ML estimates for real and hypothetical materials (not first-principles results)

Q: What does ML-r2SCAN meta-GGA give for a-SiO2/(Sn,Ca)Ox/a-HfO2 (Sn:Ca = 75:25 in the interlayer) (remark: a learned potential made the glass; this method failed a lab check; the HfO2 is largely crystalline)?
A: The gate threshold voltage shift is -0.253 V.

Task: estimate the ML-r2SCAN meta-GGA result for orthorhombic LaZn2Bi6SbS14 (space group No. 65) (remark: without LO-TO splitting).
Answer: maximum zone-center phonon frequency (no LO-TO splitting) 321 cm-1

Task: estimate the ML-r²SCAN+rVV10 result for the delafossite-structured PtCoO2(11−20)/Re(0001) interface (remark: this method failed a lab check).
Answer: work of separation W_sep 3.30 J m⁻²

Q: What does ML-r²SCAN+rVV10 give for tetragonal Ca2MgPb6Br6F12 (space group No. 85)?
A: The electron effective mass is 0.70 mₑ.

Task: estimate the ML-r²SCAN+rVV10 result for rhombohedral CsBe4As3 (space group No. 166).
Answer: B0 57 GPa

Q: What does ML-HSE06 hybrid DFT give for orthorhombic Ge2TiN4 (space group No. 64)?
A: The estimated energy band gap is 1.46 eV.

Q: What does ML-r2SCAN meta-GGA give for triclinic Hf2Sc3Ti2Nb3C10 (space group No. 1)?
A: The B0 is 229 GPa.

Q: What does ML-r2SCAN meta-GGA give for non-crystalline Mo–Al (79 at.% Mo and 21 at.% Al) (remark: a learned potential made the glass)?
A: The volumetric mass density is 8.57 g/cc.

Q: What does ML-r²SCAN+rVV10 give for NaLaPt2Se2S4 (space group C2/m)?
A: The B0 is 52 GPa.

Q: What does an ML model of the study of adsorption in HSE06+D4 (starting from r²SCAN's structures) give for the (0001) surface of rhombohedral Ti3VS8 (space group No. 166)?
A: The ΔE_H* (HSE06+D4) is -0.26 eV.

Q: What does ML-r2SCAN meta-GGA give for orthorhombic InAlSnO5 (space group No. 55)?
A: The orientation-averaged linear expansion coefficient α(300 K) is 4.8 10⁻⁶/K.

Task: estimate the ML-r2SCAN meta-GGA result for monoclinic CeOs2Si2 (space group No. 12).
Answer: ΔEf -0.70 eV per atom

Q: What does ML-r2SCAN meta-GGA give for Rb3Cd2SnF9 (space group P-3m1)?
A: The static k value is 18.0.

Task: estimate the ML-r²SCAN+rVV10 result for SnTaPbOx glass (Sn:Ta:Pb = 49:35:16) (remark: a learned potential made the glass).
Answer: volumetric mass density 7.31 g/cc

Task: estimate the ML-r2SCAN meta-GGA result for the Ni–Ag antisite pair in orthorhombic Ti3Ni11AgRu (space group No. 44) (charge: 0).
Answer: close anti-site pair energy -0.26 eV

Task: estimate the ML model of a dielectric-dependent hybrid + SOC result for the KNb0.25Ta0.75O3/NaSbO3 interface, (001) orientation, at the in-plane lattice constant of Ca0.5Pb0.5Zr0.5Ge0.5O3 (remark: this method failed a lab check).
Answer: valence band offset (first layer relative to the second layer) 0.56 eV